{"compound": "Sm4P2Pd (02-21) surface", "space_group": "R-3m", "method": "ML-DFT-r2SCAN", "surface energy σ [J m⁻²]": 0.91}
{"compound": "ThSe3P4 (010) surface", "space_group": "Cmmm", "method": "ML-r2SCAN+rVV10", "surface energy σ [J m⁻²]": 0.19}
{"compound": "Bi3Cu5Co4Y2 (10-15) surface", "space_group": "P63/mmc", "method": "ML-DFT-PBEsol", "surface energy σ [J m⁻²]": 1.14}
{"compound": "Mo5W6Nb (101) surface", "space_group": "Immm", "method": "ML-DFT-r2SCAN", "surface energy σ [J m⁻²]": 3.53}
{"compound": "InRbNa (101) surface", "space_group": "Pnma", "method": "ML-DFT-r2SCAN", "surface energy σ [J m⁻²]": 0.21}
{"compound": "Ti4Tm7N12 (1-10) surface", "space_group": "P-1", "method": "ML-DFT-r2SCAN", "surface energy σ [J m⁻²]": 1.30}
{"compound": "Pt5Pd2Sc5Mg2 (111) surface", "space_group": "Pmc21", "method": "ML-DFT-r2SCAN", "surface energy σ [J m⁻²]": 1.42}
{"compound": "W2AlLiSi3N8 (104) surface", "space_group": "Pm", "method": "ML-DFT-r2SCAN", "surface energy σ [J m⁻²]": 2.32}
{"compound": "Rb2Se2S (111) surface", "space_group": "Pmc21", "method": "ML-DFT-r2SCAN", "surface energy σ [J m⁻²]": 0.22}
{"compound": "Rh3Lu (111) surface", "space_group": "Pm-3m", "method": "ML-DFT-r2SCAN", "surface energy σ [J m⁻²]": 1.91}
{"compound": "IrPd2B", "space_group": "Pnma", "system": "(101) surface", "method": "ML-DFT-r2SCAN", "surface energy σ [J m⁻²]": 1.81}
{"compound": "MoNbAlO6 (10-2) surface", "space_group": "P21/c", "method": "ML-r2SCAN+rVV10", "surface energy σ [J m⁻²]": 1.48}
{"compound": "MgSc8CdO12", "space_group": "Pmmm", "system": "(011) surface", "method": "ML-DFT-r2SCAN", "surface energy σ [J m⁻²]": 1.07}
{"compound": "CuTe", "space_group": "Pmma", "system": "(001) surface", "method": "ML-DFT-r2SCAN", "surface energy σ [J m⁻²]": 0.08}
{"compound": "AlInTeSe (10-11) surface", "space_group": "R3m", "method": "ML-r2SCAN+rVV10", "surface energy σ [J m⁻²]": 0.49}
{"compound": "ZrFe4Pd", "space_group": "F-43m", "system": "(211) surface", "method": "ML-DFT-r2SCAN", "surface energy σ [J m⁻²]": 2.23}
{"compound": "NbTi3Sb (10-11) surface", "space_group": "R-3m", "method": "ML-DFT-r2SCAN", "surface energy σ [J m⁻²]": 1.71}
{"compound": "Rb2S3 (310) surface", "space_group": "Cmc21", "method": "ML-r2SCAN+rVV10", "surface energy σ [J m⁻²]": 0.30}
{"compound": "NbCoSr2O6 (103) surface", "space_group": "I4/m", "method": "ML-DFT-r2SCAN", "surface energy σ [J m⁻²]": 1.49}
{"compound": "TiHf2Si2 (110) surface", "space_group": "P4/mbm", "method": "ML-DFT-r2SCAN", "surface energy σ [J m⁻²]": 2.43}
{"compound": "Hf4AuCu", "space_group": "P4/mmm", "system": "(001) surface", "method": "ML-r2SCAN+rVV10", "surface energy σ [J m⁻²]": 1.88}
{"compound": "Pt3NiSi4 (120) surface", "space_group": "Pmn21", "method": "ML-DFT-r2SCAN", "surface energy σ [J m⁻²]": 1.33}
{"compound": "GdBiTe3", "space_group": "R3m", "system": "(01-18) surface", "method": "ML-r2SCAN+rVV10", "surface energy σ [J m⁻²]": 0.49}
{"compound": "La3Ni8Sn", "space_group": "R3m", "system": "(11-20) surface", "method": "ML-DFT-r2SCAN", "surface energy σ [J m⁻²]": 1.22}